# ML estimates for materials that may not exist (not calculations)

With ML-DFT (r2SCAN), we obtain for a TaRh3/InAlAs2(001) Schottky contact an energy per unit interface area of 0.74 J/m^2.